Learned estimates of DFT results for materials that may not exist (not first-principles results)

1. V2Ru3Pd3 (Pmmm): ML-r²SCAN bulk modulus 245 GPa
2. Ac2AsSe (R-3m), Ac and As on each other's sites, charge: 0: ML-r²SCAN antisite pair formation energy (nearby sites) 6.92 eV
3. hexagonal barium nickelate (10-10) covered by cubic aluminum phosphide (110): ML-r²SCAN+rVV10 with HSE06 band edges hole barrier from the film into the substrate 1.57 eV
4. Au-doped Pt at 750 K: ML-r²SCAN ΔG<sub>seg</sub> at grain boundaries -0.15 eV
5. Ba<sub>2</sub>Ti<sub>6</sub>O<sub>11</sub>N<sub>2</sub> (C2/m): ML-r²SCANh formation energy from the elements -3.12 eV atom⁻¹
6. Ag<sub>3</sub>TaS<sub>4</sub> (I-42m), at a temperature of 300 K: ML-r²SCAN+rVV10 isotopically pure lattice thermal conductivity 0.41 W/m-K
7. LiAl2NbN4 (Pmn21), (230) surface: ML-r²SCAN E<sub>surf</sub> 1.77 J/m²
8. Mg<sub>3</sub>Ti<sub>2</sub>Fe<sub>4</sub>Si<sub>4</sub>Ge<sub>3</sub> (C2/m): ML-r²SCAN Drude plasma energy ħΩ_p 1.66 eV